## In0.5Ga0.5As/AlAs0.6875P0.3125 on GaAs(110)
ML-HSE06 with spin–orbit coupling results
remark: this method failed a lab check
valence band offset ΔE_v (positive if lower in the second layer): 0.90 eV

## interface of In₀.₁₂₅Ga₀.₈₇₅As₀.₁₈₇₅Sb₀.₈₁₂₅ with GaSb on AlSb(001)
ML-HSE06 with spin–orbit coupling results
remark: this method failed a lab check
valence band offset ΔE_v (positive if lower in the second layer): -0.03 eV

## In0.625Al0.375P/AlP0.625Sb0.375 on InP(001)
ML-HSE06 with spin–orbit coupling results
remark: this method failed a lab check
valence band offset ΔE_v (positive if lower in the second layer): -0.43 eV

## In0.4375Ga0.5625As/In0.75Ga0.25As0.5625Sb0.4375 on GaSb(001)
ML-HSE06 with spin–orbit coupling results
remark: this method failed a lab check
valence band offset ΔE_v (positive if lower in the second layer): -0.17 eV

## InP/Hg0.4375Mg0.5625S on GaP(001)
ML-HSE06 with spin–orbit coupling results
remark: this method failed a lab check
valence band offset ΔE_v (positive if lower in the second layer): 1.11 eV

## In0.125Ga0.875As/In0.0625Ga0.9375As on In0.125Ga0.875As(001)
ML-HSE06 with spin–orbit coupling results
remark: this method failed a lab check
valence band offset ΔE_v (positive if lower in the second layer): 0.00 eV

## Hg0.5Cd0.5S/In0.9375Ga0.0625As on InP(001)
ML-HSE06 with spin–orbit coupling results
remark: this method failed a lab check
valence band offset ΔE_v (positive if lower in the second layer): -1.00 eV

## GaAs0.75P0.25/AlAs on GaAs(001)
ML-HSE06 with spin–orbit coupling results
remark: this method failed a lab check
valence band offset ΔE_v (positive if lower in the second layer): 0.52 eV